1. Li3CuS8 (C2/m, monoclinic), (112) surface: ML-r2SCAN+rVV10 work function Φ 5.13 eV
2. CsLi3S2 (P21212): ML-r2SCAN meta-GGA valence-band hole effective mass 1.76 m_0
3. amorphous Si87Sr8Fe5 oxide: ML-r2SCAN+rVV10 (remark: a learned potential made the glass) modulus of elasticity 64 GPa
4. Ca5YZn24Co2 (P2/m, monoclinic): ML-r2SCAN meta-GGA formation energy per atom -0.23 eV/atom